These calculated values have been blurred a little, so none is exact

Crystal, Symmetry, Case, Method, Result
wurtzite GaN, -, nearest-neighbor pair of Sc substituting for Ga and In substituting for Ga, approximate HSE06, charge-neutral pair binding energy 0.54 eV
beta-Ga2O3, C2/m, S on the O site paired with a Li_i interstitial, approximate HSE06, charge-conserving binding energy for S_O(0) + Li_i(+1) → S_O–Li_i(+1) 0.1 eV